Estimates, from a fitted model

# ML-estimated electrical resistivity [μΩ cm]; ML-estimated volume modulus [GPa]; ML-estimated heat of formation [eV atom⁻¹]
Cu4GdAl | 31 110 -0.30
CoTi2S4 | 330 80 -1.29
Ti11Si8 | 75 150 -0.81
BMoRu | 48 320 -0.32
ErCdAg | 34 75 -0.34
GaNi2Se2 | 64 63 -0.46
Ti0.04Zr0.96B2 | 9 240 -1.07
NaInSn | 160 28 -0.22
MnNi2S4 | 450 80 -0.58
O0.06Zr0.94H1.96 | 41 120 -0.64
AgMn4Au | 22 100 -0.07
Sr4LiCo6As7 | 110 63 -0.69
Co0.54Os0.46 | 16 310 0.06
Hf4S2O | 140 160 -1.74
Hf3TaAs8 | 160 130 -0.79
RbMn2Al9 (No. 191) | 110 65 -0.14
Ca8CoB3 | 40 30 -0.21
Sr2SnGe2 | 73 43 -0.61
Mo6Ni16Si7 | 180 230 -0.45
Hf0.66Zr0.34C0.967 (No. 225) | 36 230 -1.10
K7Sn12Sb12 | 140 30 -0.29
Zr2ErTe3 | 90 80 -1.18
YN2 | 69 160 -1.10
La21Fe8Si7C12 | 270 72 -0.51